Within ML-r²SCAN+rVV10, monolayer WSe₂ in contact with TaC(100) is found to have a work per unit area to rigidly separate the interface of 0.6 J m⁻². Within ML-r²SCAN+rVV10, monolayer ZrSe₂ in contact with ZrTe₂ is found to have a work per unit area to rigidly separate the interface of 0.2 J m⁻². Within ML-r²SCAN+rVV10, monolayer ZrSe₂ in contact with ZrC(100) is found to have a work per unit area to rigidly separate the interface of 0.8 J m⁻². monolayer TiS3 on Pt3Sn(111) was studied in ML-r²SCAN+rVV10, where its work per unit area to rigidly separate the interface equals 1.1 J m⁻². Within ML-r²SCAN+rVV10, monolayer α-In₂Se₃ (tetrahedral In down) in contact with Ni(111) is found to have a work per unit area to rigidly separate the interface of 1.3 J m⁻². Within ML-r²SCAN+rVV10, monolayer MoSe₂ in contact with Cu(110) is found to have a work per unit area to rigidly separate the interface of 1.0 J m⁻². Within ML-r²SCAN+rVV10, monolayer HfSe₂ in contact with Ni(111) is found to have a work per unit area to rigidly separate the interface of 1.1 J m⁻². monolayer SnS in contact with Mo(110) was studied in ML-r²SCAN+rVV10, where its work per unit area to rigidly separate the interface equals 3.9 J m⁻². monolayer PbI₂ in contact with ZrSiS was studied in ML-r²SCAN+rVV10, where its work per unit area to rigidly separate the interface equals 0.2 J m⁻². Within ML-r²SCAN+rVV10, monolayer WSi₂N₄ in contact with Zr(0001) is found to have a work per unit area to rigidly separate the interface of 0.8 J m⁻². monolayer Bi2Se3 on RuAl(110) was studied in ML-r²SCAN+rVV10, where its work per unit area to rigidly separate the interface equals 3.2 J m⁻². Within ML-r²SCAN+rVV10, monolayer GeSe in contact with ZrSiSe is found to have a work per unit area to rigidly separate the interface of 0.3 J m⁻². monolayer ZrS₂ in contact with Zr(0001) was studied in ML-r²SCAN+rVV10, where its work per unit area to rigidly separate the interface equals 3.3 J m⁻². monolayer BiOI in contact with ZrSiS was studied in ML-r²SCAN+rVV10, where its work per unit area to rigidly separate the interface equals 0.3 J m⁻². Within ML-r²SCAN+rVV10, monolayer ZrSe₂ in contact with Co(0001) is found to have a work per unit area to rigidly separate the interface of 1.2 J m⁻². monolayer PdS₂ in contact with Rh(100) was studied in ML-r²SCAN+rVV10, where its work per unit area to rigidly separate the interface equals 2.5 J m⁻².